Crystal	Space group	Case	Theory	Remark	Result
hexagonal Zr₅Co₃	P6₃/mcm	-	ML-DFT (r2SCAN)	-	ω_p 2.21 eV
triclinic Ce₃V₇Zn₁₄CI₄₇	P-1	-	ML-r2SCAN+U+rVV10	-	formation energy per atom -0.81 eV atom⁻¹
orthorhombic ScAl₃N₄	Amm2	Zn_{Al} defect	an ML model of the study of a defect (r2SCAN, against HSE06's band edges)	further charges may be stable	defect formation energy at mid-gap under the most favorable growth conditions 1.12 eV
monoclinic YGeO₂(AsO₄)	P2₁/m	-	ML-DFT (r2SCAN)	-	static dielectric constant 10.3
amorphous La₀.₃₈Al₀.₂₉Si₀.₂₄Zr₀.₀₉O₀.₆₇N₀.₆₇	-	-	ML-DFT (r2SCAN)	a learned potential made the glass	total dielectric constant (electronic + ionic) 18.2
orthorhombic CaZn₂Pt(010) surface	Cmcm	-	an ML model of the study of adsorption in HSE06+D4 (starting from r2SCAN's structures)	-	energy of adsorption of hydrogen from D4-corrected HSE06 -0.20 eV
monoclinic HfW₅C₆(101) surface	C2/m	-	ML-RPBE	-	hydrogen adsorption energy calculated with the RPBE functional -0.24 eV
hexagonal Ca₃Ge(TeO₄)₂(OH)₆·3H₂O	P6₃/mmc	-	ML-DFT (r2SCAN)	-	effective mass (holes) 7.2 m₀
crystalline HfNbN₂ on top of HfSiO₄	-	-	ML-DFT (r2SCAN)	a learned potential made the glass; this method failed a lab check	WF_eff 4.84 eV
Ir(111)/BiOCl(001) interface	-	-	ML-r2SCAN+rVV10 with HSE06 band edges	-	electron injection barrier 0.42 eV
hexagonal TaNb₂Ga₂C₂	P6₃/mmc	-	ML-DFT (r2SCAN)	-	ω_p 4.15 eV
amorphous HfO₂-Ta₂O₅-Lu₂O₃ (19.2 mol% Ta₂O₅ and 9 mol% Lu₂O₃, balance HfO₂)	-	-	ML-DFT (r2SCAN)	a learned potential made the glass	total dielectric constant (electronic + ionic) 18.4
fcc Ag(111)/InAlZnO₄(11-20) [R3m] Schottky contact	-	-	ML-r2SCAN+rVV10 with HSE06 band edges	this method failed a lab check	electron injection barrier 1.00 eV
4H-SiC covered by Al₂Si₂O₉	-	-	ML-r2SCAN with hybrid band edges	a learned potential made the glass; this method failed a lab check	conduction band offset (Al₂Si₂O₉ relative to 4H-SiC) 2.12 eV
hexagonal HfZrAl₃Zn₂N₇	P6₃	-	ML-DD-RSH-CAM with spin-orbit coupling	-	predicted band gap E_g 4.23 eV
Cu10Te4S13	Cm	Cl on S's site, in the growth that favours it most	ML-r2SCAN with HSE06 band edges	further charges may be stable	ΔH_f (E_F = E_VBM + E_g/2) 0.77 eV
monoclinic HgCd₂ZnO₄	Pc	-	ML-DFT (r2SCAN)	-	formation energy per atom -1.06 eV atom⁻¹
rhombohedral AgAlO₂ (silver aluminate)	R-3m	-	ML-DFT (r2SCAN)	-	electronic contribution to the dielectric constant 5.43
chalcopyrite copper aluminum ditelluride	-	Mg_{Al} defect	ML-DD-RSH-CAM	further charges may be stable	ε(0/−) − E_v 0.08 eV
LaAu3Zn9	C2/m	(100) surface	ML-RPBE	-	nitrogen adsorption energy calculated with the RPBE functional -0.06 eV
Y3AsAl3Sn2	P-62m	-	ML-DFT (r2SCAN)	-	ω_p 3.56 eV
orthorhombic K₂CaTaAs₃	Pnma	-	ML-DFT (r2SCAN)	-	bulk modulus 25.5 GPa
orthorhombic Hg₄BeS₅	Fmm2	-	ML-DFT (r2SCAN)	-	average linear thermal expansivity at T = 300 K 6.4 10⁻⁶/K
AlGaSb (68.75% Al)/AlAsSb (62.5% Sb), pseudomorphic on GaSb(001)	-	-	ML-HSE06 + spin-orbit coupling	this method failed a lab check	valence band offset (Al₀.₆₈₇₅Ga₀.₃₁₂₅Sb relative to AlAs₀.₃₇₅Sb₀.₆₂₅) 0.27 eV
tetragonal HfNb₅Mo₄	P4/mmm	-	ML-DFT (r2SCAN)	-	G 53 GPa
orthorhombic CaTiO₃(010)/orthorhombic Sr₃As₄(010) interface	-	-	ML-r2SCAN+rVV10 with HSE06 band edges	-	valence band offset (CaTiO₃ relative to Sr₃As₄) -3.25 eV
Pt2HfNi2Ag	P-3m1	-	ML-DFT (r2SCAN)	-	room-temperature resistivity 13.9 micro-ohm cm
monoclinic Zr₂IrAl	Pm	-	ML-DFT (r2SCAN)	-	formation energy per atom -0.75 eV atom⁻¹
orthorhombic Sr₂P(001) surface	Cmce	-	ML-r2SCAN+rVV10	-	surface energy 0.49 J/m^2
Cr	Im-3m	dilute Rh solute	ML-DFT (r2SCAN)	-	ΔH_sol (elemental solute reference) 0.19 eV
P-43m Cu3VS4(100) on Pna21 CdP2(100)	-	-	ML-r2SCAN+rVV10	this method failed a lab check	interfacial work of separation 0.85 J/m^2
triclinic C₁₁H₁₂N₄S₂	P-1	-	ML-DFT (r2SCAN)	-	static dielectric constant 4.33